## CaMg6Cu6 [Immm]
ML-r²SCAN results
estimated band-gap energy: 0.0 eV